Estimates, from a fitted model

Table. ML-estimated high-frequency relative permittivity.
MgSnP2 | 7.9
Cu2ZnSnS0.11Se3.89 | 8.8
Ca2CrF9Rb2 | 2.00
MgFeF4 | 1.98
Br4S | 4.99
BaLaInO4 | 4.26
Na0.05Cs0.95I | 3.01
Hg2GeS4 | 6.8
K2FeBr4 | 2.97
CsTbOs2Se6 | 8.8
CoI3 | 6.2
Sr2Cu3W3S11 | 6.7
SnCl4 | 2.90
Fe2W1.8Mo1.2O8 | 5.8
Fe2.462Co0.0513Ni0.4617O4 | 5.7
Na5In3WO10 | 3.49
KYb3MnCl12 | 2.98
K6Be3B4O12 | 2.35
CsBaF3 | 2.14
Cu0.1Hg0.9F2 (Fm-3m) | 2.86
WI6 | 8.4
SrErAgS3 | 5.8
As2GeS6 (No. 146) | 6.2
PbSe0.1S0.9 (Fm-3m) | 17.9
LuHo4Hg2NaO10 | 4.13
Ho2CuO4 | 5.7
BiSbSe2S | 18.0
CaCu2F6 | 2.21
CdI | 5.9
Cs0.75Na0.25H | 3.03
In4Cl7 | 3.91
ZnH2 (No. 225) | 4.76